Approximate values: calculated results with some random noise added.

At the approximate HSE06 with spin–orbit coupling level, the ΔE$_c$ (Al$_{0.8125}$Ga$_{0.1875}$Sb relative to In$_{0.9375}$Ga$_{0.0625}$P$_{0.5}$Sb$_{0.5}$) for the interface of In$_{0.9375}$Ga$_{0.0625}$P$_{0.5}$Sb$_{0.5}$ with Ga$_{0.1875}$Al$_{0.8125}$Sb on GaSb(001) is about 0.96 eV.
The value we adopt for the approximate r2SCAN (VASP, relaxed) electron SBH shift of the gallium dopant occupying germanium site 3 in atomic plane 1, surrounded by 2 Ti, 1 Ge and 2 Si atoms, in sample 3 of the interface between Si$_{0.5}$Ge$_{0.5}$ and amorphous Ti$_{0.33}$(Si,Ge)0.67 is about 0.22 eV.
With approximate hybrid DFT (HSE06), the metastable (-1/-2) CTL below the CBM for a complex of a Hf substitutional on Zr and a vacancy on the Zr sublattice in monoclinic zirconia (P2$_1$/c) (remark: the host may rearrange around Hf_Zr–v_Zr(-1); Hf_Zr–v_Zr can rearrange into a lower defect) is 2.9 eV.
Applied to migration of the $\mathrm{Mg_{Zn}}$–$\mathrm{V_{Zn}}$ pair in zinc oxide (doubly negative), approximate hybrid DFT (HSE06) gives the highest saddle-point energy for solute jumps as 0.9 eV.
The predicted lowest obtained energy ΔE$_{min}$ at 3.56 Å defect spacing and charge 0, measured from the closest-pair configuration for a complex of substitutional B and substitutional P in diamond (carbon), using approximate DFT (r2SCAN), is about 0.35 eV.
What does approximate r2SCAN+rVV10 with HSE06 band edges give for the ΔE$_v$ (InSb relative to MoO$_3$) of F-43m InSb(110) on Pnma MoO3(100)? 2.7 eV.
The entry for the Si$_{0.5}$Ge$_{0.5}$/Si(111) heterojunction with P on an interfacial Ge or Si site (incorporated dose: 0.65x10^14 at/cm2) (remark: the alloy is an ordered stand-in) records the approximate DFT (r2SCAN) dopant energy at the interface relative to that in bulk Si$_{0.5}$Ge$_{0.5}$ as about -0.05 eV.
